Approximate values from a learned model (not simulated directly):

NaVSe2 in P21/m, temperature: 300 / ML-DFT (r2SCAN) / mean lattice thermal conductivity with one isotope of each element at 300 K by the Boltzmann equation in r2SCAN 2.42 W/(m K)